ML estimates for materials that may not exist

Y2CoMg [P21/m] by ML-r2SCAN meta-GGA → elastic tensor component C44 27.8 GPa
trigonal intermetallic ZnOs3Ga2 [P-3m1] by ML-r2SCAN meta-GGA → elastic tensor component C44 98.5 GPa
monoclinic intermetallic MnCo2Ni8 [C2/m] by ML-r2SCAN meta-GGA → elastic tensor component C44 133.3 GPa
rhombohedral yttrium indium selenide YInSe3 [R3m] by ML-r2SCAN+rVV10 and r2SCAN → elastic tensor component C44 11.6 GPa
rhombohedral palladium cobalt germanide Pd2CoGe4 [R-3m] by ML-r2SCAN meta-GGA → elastic tensor component C44 47.6 GPa
monoclinic C12H8CoN4 [C2/c] by ML-r2SCAN+rVV10 → elastic tensor component C44 10.8 GPa
BiSc2LuO8 [Cmmm] by ML-r2SCAN meta-GGA → elastic tensor component C44 69.6 GPa
orthorhombic intermetallic Cu5MgGa6 [Immm] by ML-r2SCAN meta-GGA → elastic tensor component C44 30.1 GPa
Ga12H10Ir2O [Pc] by ML-r2SCAN+rVV10 → elastic tensor component C44 29.5 GPa
triclinic CaSrP2O7 [P-1] by ML-r2SCAN+U → elastic tensor component C44 34.8 GPa
Zn5In5Sb4Te2Au4 [P-42m] by ML-r2SCAN+rVV10 → elastic tensor component C44 21.8 GPa
orthorhombic intermetallic Sr8CaMnNi2 [Cmmm] by ML-r2SCAN meta-GGA → elastic tensor component C44 10.7 GPa
orthorhombic intermetallic Fe2HfPt6 [Fmmm] by ML-r2SCAN meta-GGA → elastic tensor component C44 98.1 GPa
MgCd7Cu14Pt2 [R3] by ML-r2SCAN meta-GGA → elastic tensor component C44 37.9 GPa
cubic V3Ni3Sn5As2Ir2 [F-43m] by ML-r2SCAN meta-GGA → elastic tensor component C44 48.3 GPa
tetragonal ordered LaPt2Ge1.5Si0.5 [P-4m2] by ML-r2SCAN meta-GGA → elastic tensor component C44 61.6 GPa
rhombohedral barium magnesium nickel oxide BaMgNi2O6 [R-3] by ML-r2SCAN meta-GGA → elastic tensor component C44 21.8 GPa
rhombohedral Mn8Y15Ge4Sb3 [R-3m] by ML-r2SCAN meta-GGA → elastic tensor component C44 41.8 GPa
rhombohedral Pd4GeAl3 [R-3m] by ML-r2SCAN meta-GGA → elastic tensor component C44 37.0 GPa
tetragonal RuNi3Co4ZnY4 [P4/mbm] by ML-r2SCAN meta-GGA → elastic tensor component C44 42.9 GPa
monoclinic intermetallic GaMg2Pd2Zn2 [C2/m] by ML-r2SCAN meta-GGA → elastic tensor component C44 44.8 GPa
orthorhombic intermetallic ScZr2 [Cmcm] by ML-r2SCAN meta-GGA → elastic tensor component C44 41.5 GPa
tetragonal rubidium uranate (Rb2UO4) [I4/mmm] by ML-r2SCAN meta-GGA → elastic tensor component C44 13.0 GPa
Zn3GeN [I4/mcm] by ML-r2SCAN meta-GGA → elastic tensor component C44 37.4 GPa
orthorhombic Rh2Ir3Cu6In9Zr4Hf3 [Amm2] by ML-r2SCAN meta-GGA → elastic tensor component C44 58.9 GPa
BaPdIr2Si2 [Amm2] by ML-r2SCAN meta-GGA → elastic tensor component C44 58.4 GPa
tetragonal intermetallic Sr4Mg3Sn [P4/mmm] by ML-r2SCAN meta-GGA → elastic tensor component C44 23.1 GPa
orthorhombic intermetallic RhPdPtSn [Pmmm] by ML-r2SCAN meta-GGA → elastic tensor component C44 89.0 GPa
orthorhombic niobium arsenide Nb2As [Pnma] by ML-r2SCAN meta-GGA → elastic tensor component C44 98.0 GPa
monoclinic Si12H24Br2CaN6O7 [C2] by ML-r2SCAN+rVV10 and r2SCAN → elastic tensor component C44 8.1 GPa
tetragonal WRh5V3NbTi [P4mm] by ML-r2SCAN meta-GGA → elastic tensor component C44 111.5 GPa
Ba3Ca10Zn3Po6Pd3 [P3m1] by ML-r2SCAN+rVV10 → elastic tensor component C44 18.0 GPa